# Values estimated by a neural network for known or invented materials (not calculations)

Within ML-r2SCAN, NiBeSi (space group P3m1) is found to have an elastic shear modulus of 83 GPa.

Within ML-r2SCAN, amorphous CoFeB (atomic ratio Co:Fe:B = 69:9:22) (remark: a learned potential made the glass) is found to have a mass per unit volume of 8.22 g/cm^3.

Within ML-r2SCAN, amorphous TaB (atomic ratio Ta:B = 63:37) (remark: a learned potential made the glass) is found to have a per-atom formation energy of -0.28 eV per atom.

the interface between Be₃Au and HfO₂ was studied in ML-r2SCAN (remark: a learned potential made the glass), where its W_sep (unrelaxed) equals 3.24 J/m^2.

Within ML-r2SCAN+rVV10, La₄Ag₅Tl₈ (space group P4mm) is found to have a predicted band gap of 0.00 eV.

Within ML-r2SCAN+rVV10, amorphous Al₃₂.₉Sn₄.₃La₂O₆₀.₉ (remark: a learned potential made the glass) is found to have a mass per unit volume of 3.92 g/cm^3.

Within ML-HSE06, Li₂Cr₂S₇ (space group C2/c) is found to have a predicted band gap of 1.46 eV.

The (010) surface of MgMn2Se3 (space group Cc) (from the bulk band edges) was studied in ML-HSE06, where its valence band maximum below the vacuum level equals 6.71 eV.

the Hg impurity in Au at T = 850 K was studied in ML-r2SCAN, where its ΔG_seg (bulk → GB) equals -0.25 eV.

Within ML-r2SCAN+U+rVV10, CuHf2O7 (space group P-1) is found to have a ΔE_f of -2.30 eV per atom.

Within ML-r2SCAN+rVV10, C₁₀H₁₂CdN₄O₄ (space group P-1) is found to have a m_e* of 7.6 m0.

Within ML-r2SCAN+U, the Ca₈La₄CuMo₃O₂₄ (0001) surface (space group R-3m) is found to have a valence band maximum below the vacuum level of 4.98 eV.